Compound, Space group, Theory, Mean electron mass [m_e]
CsMo₂O₈Y, P2/c, ML-DFT (r2SCAN), 3.9
BaCuO₃Y, Pnma, ML-r2SCAN+rVV10, 1.15
LaCO4, Pa-3, "ML-r2SCAN, without spin-orbit coupling, over all directions", 15.2
F₇FeZr, Cmme, ML-r2SCAN+U, 24.1
LiO₁₂S₃Sb, R3c, ML-DFT (r2SCAN), 0.74
Br₄CdH₈N₂O₁₀, P2₁/c, ML-r2SCAN+rVV10, 4.3
Ba₂CaIn₂O₆, I4/mmm, ML-DFT (r2SCAN), 0.37
AgCr₂H₆In₃O₁₄, R3̄m, ML-DFT (r2SCAN), 9.2
FeIrNdO₆Sr, Pnma, ML-r2SCAN+U, 3.4
NbXeF7, P-1, ML-r2SCAN+rVV10, 5.0
Ca₂RaS₅Zr, P2/m, ML-DFT (r2SCAN), 0.57
BrMoO₄Y, P1̄, ML-DFT (r2SCAN), 1.76
Ca2TaSO6, I4/m, ML-r2SCAN+U, 1.11
InSi2As3, Cc, ML-DFT (r2SCAN), 0.31
NiAl2O4, Fd-3m, ML-r2SCAN+rVV10, 5.7
AsGa₃P₂, Cc, ML-r2SCAN+rVV10, 0.29
CaH₈MgO₁₆P₄, P1̄, ML-DFT (r2SCAN), 0.52
O₈S₂Ti, R3, ML-r2SCAN+U, 8.8
As₂O₃Pu₂Rb₂S₁₁, Fdd2, ML-DFT (r2SCAN), 23.6
C₂H₅LiO₂, Pbca, ML-r2SCAN+rVV10, 2.60
KO₆RbTa₂, Pmm2, ML-DFT (r2SCAN), 0.54
Ag₃HgI₃, C2/m, ML-r2SCAN+rVV10, 0.48
Cl₆IrK₃, P2₁/c, "ML-r2SCAN+rVV10, without spin-orbit coupling, over all directions", 2.40
RaAlSnH, P3m1, ML-r2SCAN+rVV10, 0.231
AsKNa₂S₄, I4̄2m, ML-r2SCAN+rVV10, 0.73
Ge₂O₆SrZn, C2/c, ML-DFT (r2SCAN), 0.36
NaO₂Pt, Pca2₁, ML-DFT (r2SCAN), 3.4
AgMgP₂S₇, C2, ML-DFT (r2SCAN), 4.6
AgBSe2, P-1, ML-r2SCAN+rVV10, 0.70
Ba2AsInO6, Pn-3, ML-DFT (r2SCAN), 0.205
Li6TaNbSe8, Pnma, ML-r2SCAN+rVV10, 2.8
K₂OSe₂Ti, C2/m, ML-r2SCAN+rVV10, 5.0